Surrogate-model predictions

zinc-blende SiGe (space group F-43m, #216), defect pair of Ge-site Ga and Si-site O, an ordered alloy by ML-HSE => binding energy Eb (Ga_Ge^{-1} + O_Si^{+2} -> (Ga_Ge–O_Si)^{+1}, positive means attraction) 1.33 eV
h-BN (space group P63/mmc), Ga on B's site next to interstitial Cu by ML-HSE => binding energy Eb (Ga_B^{0} + Cu_i^{+2} -> (Ga_B–Cu_i)^{+2}, positive means attraction) 0.49 eV